Within ML-r2SCAN+rVV10, K3Bi (potassium bismuthide) (Pa-3) is found to have a hole effective mass of 4.6 m0.

A N vacancy (V_N) in AlAuN2 (I-42d) was studied in ML-HSE06 (remark: further charges may be stable), where its trap level Et − Ev (1+/0) equals 0.97 eV.